Output of a DFT surrogate (not calculations)

| formula | functional | remark | result |
|---|---|---|---|
| LaGaₓIn₁₋ₓO₃ (x = 0.75)/LaₓBi₁₋ₓScO₃ (x = 0.5) heterojunction (substrate: PrScO₃(001)) | an ML model of a dielectric-dependent hybrid+SOC | this method failed a lab check | conduction band step from LaGa₀.₇₅In₀.₂₅O₃ to La₀.₅Bi₀.₅ScO₃ -0.67 eV |
| SrₓPb₁₋ₓHfO₃ (x = 0.5)/KNbO₃ heterojunction (substrate: KTa₀.₇₅Nb₀.₂₅O₃(001)) | an ML model of a dielectric-dependent hybrid+SOC | this method failed a lab check | conduction band step from Sr₀.₅Pb₀.₅HfO₃ to KNbO₃ -1.78 eV |
| NaNbO₃/SrₓPb₁₋ₓHfO₃ (x = 0.5) heterojunction (substrate: NdScO₃(001)) | an ML model of a dielectric-dependent hybrid+SOC | this method failed a lab check | conduction band step from NaNbO₃ to Sr₀.₅Pb₀.₅HfO₃ 1.64 eV |
| CaTiO₃/KNbO₃ heterojunction (substrate: SrTiO₃(001)) | an ML model of a dielectric-dependent hybrid+SOC | this method failed a lab check | conduction band step from CaTiO₃ to KNbO₃ -0.94 eV |